Surrogate-model predictions

Task: estimate the ML-predicted HSE06 result for substitutional Sb on the Si site immediately neighbouring an extra C atom between lattice sites in 4H-SiC (space group P63mc).
Answer: pair binding energy at total charge 0 0.48 eV

Task: estimate the ML-estimated HSE06 result for Hf on the Al sublattice immediately neighbouring Li substituting for Al in α-Al2O3.
Answer: binding energy (positive if they attract) (Hf_Al(+1) + Li_Al(-1) → Hf_Al–Li_Al(0)) 0.96 eV

Q: What does estimated HSE06 give for the Mn_Zr substitutional defect in the first coordination shell of the P-on-Si substitution in ZrSiO4 (space group I41/amd)?
A: The energy released by the reaction Mn_Zr(0) + P_Si(+1) → Mn_Zr–P_Si(+1) is 0.13 eV.

Q: What does estimated HSE06 give for an extra, interstitial Cu atom beside a N atom occupying a Si site in diamond cubic Si?
A: The pair binding energy (N_Si(-1) + Cu_i(+1) → N_Si–Cu_i(0)) is 1.51 eV.

Task: estimate the surrogate HSE06 result for an extra, interstitial beryllium atom beside scandium on the germanium site in quartz-type GeO2.
Answer: binding energy for Sc_Ge(-1) + Be_i(0) → Sc_Ge–Be_i(-1) 0.78 eV

Q: What does ML-predicted HSE06 give for the La_Hf substitutional defect directly beside Ti on the Zr sublattice in Hf0.5Zr0.5O2 in hafnia's polar orthorhombic form, with Hf and Zr in alternate (001) planes?
A: The E_B (neutral) is 0.34 eV.

Q: What does estimated HSE06 give for Sc on the Mg site paired with substitutional Se on the O sublattice in rock-salt MgO?
A: The binding energy (positive if they attract) (Sc_Mg(+1) + Se_O(+2) → Sc_Mg–Se_O(+3)) is -0.87 eV.

Q: What does ML-predicted HSE06 give for O replacing a Ge atom next to interstitial Mn in Ge-I?
A: The binding energy (positive if they attract) (between neutral defects) is 2.03 eV.

Q: What does surrogate HSE06 give for Na on Y's site next to S on O's site in bixbyite Y2O3?
A: The complex binding energy for total charge -2 is 0.53 eV.

Q: What does ML-estimated HSE06 give for the Fe-on-Hf substitution next to La substituting for Hf in monoclinic HfO2 (space group P21/c)?
A: The binding energy (attraction positive) for Fe_Hf(0) + La_Hf(-1) → Fe_Hf–La_Hf(-1) is 0.65 eV.

Task: estimate the estimated HSE06 result for the Fe_Mo-Sc_Mo pair in bulk 2H-MoS2.
Answer: association energy for Fe_Mo(0) + Sc_Mo(-1) → Fe_Mo–Sc_Mo(-1) -0.02 eV

Q: What does surrogate HSE06 give for an O atom at an interstitial site beside Ca replacing an In atom in bixbyite In2O3?
A: The binding energy (positive if they attract) (Fermi level at the host's own trapped hole's level) is 1.02 eV.

Task: estimate the estimated HSE06 result for the 1NN complex of one Hf atom in place of a host Zr atom with the W_Zr substitutional defect in monoclinic ZrO2 (space group P21/c).
Answer: binding energy (positive if they attract) (Hf_Zr(0) + W_Zr(+2) → Hf_Zr–W_Zr(+2)) 0.05 eV

Q: What does ML-predicted HSE06 give for one Be atom in an interstitial position as a nearest neighbour of the Ni_i defect in BN (space group F-43m)?
A: The binding energy of the pair in charge state +2 is 0.77 eV.

Task: estimate the ML-estimated HSE06 result for the Re_Sn substitutional defect and O on the Sn sublattice side by side in rutile SnO2.
Answer: binding energy (Fermi level at the valence band's top) -0.89 eV

Task: estimate the surrogate HSE06 result for one Ni atom in an interstitial position and a vacant Ge site on neighbouring sites in SiGe, ordered as zinc blende (the real alloy is random).
Answer: energy lowering upon pairing, v_Ge(-1) + Ni_i(0) → v_Ge–Ni_i(-1) 1.72 eV

Q: What does estimated HSE06 give for a complex of tin replacing a lanthanum atom and an extra, interstitial nitrogen atom in hexagonal La2O3 (space group P-3m1)?
A: The binding energy (positive if they attract) (Sn_La(+1) + N_i(+2) → Sn_La–N_i(+3)) is 0.43 eV.

Q: What does surrogate HSE06 give for the Nb_Si-P_Si pair in low quartz (SiO2)?
A: The pair binding energy (Nb_Si(-1) + P_Si(+1) → Nb_Si–P_Si(0)) is 1.95 eV.

Q: What does ML-HSE06 give for the first-neighbour pair formed by the Ge_Ga substitutional defect and Be at an interstitial site in zinc-blende GaP?
A: The binding energy with the Fermi level at the valence band's top is -0.92 eV.

Q: What does ML-HSE06 give for the Ni_i-O_i pair in zinc-blende InP (space group F-43m)?
A: The binding energy (Fermi level at the conduction band's bottom) is 0.34 eV.

Task: estimate the ML-predicted HSE06 result for Fe at an interstitial site next to substitutional Mg on the Ga site in wurtzite GaN.
Answer: binding energy with pair and constituents neutral 3.39 eV

Task: estimate the ML-predicted HSE06 result for an extra Fe atom between lattice sites adjacent to an extra C atom between lattice sites in rhombohedral LaAlO3.
Answer: binding energy (attraction positive) for C_i(-1) + Fe_i(+1) → C_i–Fe_i(0) 1.21 eV

Task: estimate the estimated HSE06 result for a complex of La replacing a Ti atom and a C interstitial in tetragonal SrTiO3.
Answer: binding energy associated with La_Ti(-1) + C_i(+1) → La_Ti–C_i(0) 0.23 eV

Q: What does ML-estimated HSE06 hybrid DFT give for H at an interstitial site next to vanadium at an interstitial site in 2H-WS2 (space group P63/mmc, #194)?
A: The E_b for Fermi level at the valence band maximum (positive if bound) is -0.2 eV.

Task: estimate the ML-predicted HSE06 result for the Be_W-Zn_W complex in 2H-WSe2.
Answer: binding energy for E_F pinned at mid-gap 0.34 eV

Task: estimate the surrogate HSE06 result for Ga on Zn's site next to W on In's site in InGaZnO4 (space group P2/m) (an ordered alloy).
Answer: binding energy (positive if they attract) (Ga_Zn(+1) + W_In(+3) → Ga_Zn–W_In(+4)) -0.88 eV

Q: What does surrogate HSE06 give for the nearest-neighbour configuration of substitutional C on the Al site and one Be atom in an interstitial position in wurtzite AlN?
A: The binding energy of the neutral pair is 3.87 eV.

Q: What does estimated HSE06 give for Al on Cu's site next to Zr on Cu's site in cuprite Cu2O?
A: The neutral complex dissociation energy is -0.05 eV.

Task: estimate the ML-HSE06 result for La on Si's site next to interstitial Cu in Si2N2O (space group Cmc21).
Answer: binding energy (positive if they attract) (La_Si(-1) + Cu_i(-1) → La_Si–Cu_i(-2)) -0.07 eV

Q: What does ML-predicted HSE06 give for the Cl interstitial in the first coordination shell of Zn at a site normally held by C in C (space group Fd-3m)?
A: The energy lowering upon pairing, Zn_C(0) + Cl_i(+1) → Zn_C–Cl_i(+1) is 3.2 eV.